Compound  Theory  Remark  Electron barrier [eV]
AuAl2(111) contact to 1L-WSe2  ML-r²SCAN+rVV10 with HSE06 band edges  this method failed a lab check  0.73
Hf(0001) contact to 1L-WSSe (S side down)  ML-r²SCAN+rVV10 with HSE06 band edges  this method failed a lab check  0.76